Calculated results with some random noise added

approximate HSE06 predicts that a vacancy of B next to a vacancy of N in zinc-blende BN has a transition level for +2/+1 relative to the VBM of 0.99 eV.
approximate HSE06 gives F on O's site next to Sc on Hf's site in polar orthorhombic HfO2 a 0/-2 charge-state transition energy above the VBM of 5.95 eV.
approximate HSE06 predicts that an empty Si lattice site in the first coordination shell of the As-on-Si substitution in quartz (SiO2) in P3221 (remark: As_Si–v_Si(-1) has rearranged away from the named sites; the host may rearrange around As_Si–v_Si(-1); As_Si–v_Si(-3) may not be converged) has a E(-1/-3) − E_VBM of 5.24 eV.
approximate HSE06 gives the Li_Al-O_N pair in wurtzite AlN a transition level for +1/0 relative to the VBM of 0.49 eV.
approximate HSE06 gives a nearest-neighbor pair of a hydrogen atom at an interstitial site and a hydrogen interstitial in θ-Al2O3 a 0/-2 level, VBM-referenced of 4.97 eV.
approximate HSE06 gives the V_O defect and P occupying one Si site side by side in zircon (ZrSiO4) a thermodynamic -1/-3 level above the valence band of 5.71 eV.
approximate HSE06 gives the Al-on-Zr substitution in the first coordination shell of N on the O sublattice in HfZrO4 in Pc (an ordered alloy) a transition level above valence band (+3/+1) of 1.98 eV.
approximate HSE06 gives the nearest-neighbour pair of the N_Si substitutional defect and a vacant Si site in silicon a ε(0/-1) referenced to the valence band edge of 1.16 eV.
approximate HSE06 predicts that the Li_Mg substitutional defect adjacent to Li at a site normally held by Mg in MgO in Fm-3m has a transition level above valence band (-1/-2) of 1.01 eV.
approximate HSE06 gives a complex of Si on the Ga site and a V_In vacancy in crystalline InGaZnO4, with Ga and Zn ordered in rows (remark: Si_Ga–v_In(+1) can rearrange into a lower defect; the host may rearrange around Si_Ga–v_In(+1); Si_Ga–v_In can rearrange into a lower defect) a location of ε(+1/-1) above the valence band edge of 1.06 eV.
approximate HSE06 predicts that Ca on Zr's site next to Si on Zr's site in monoclinic ZrO2 (remark: some electrons of Ca_Zr–Si_Zr(-3) may be the host's own) has a -2/-3 level, VBM-referenced of 5.56 eV.
approximate HSE06 gives an O interstitial beside an O atom at an interstitial site in beta-Si3N4 (remark: O_i–O_i(-4) may not be converged; O_i–O_i can rearrange into a lower defect) a transition level above valence band (-2/-4) of 4.32 eV.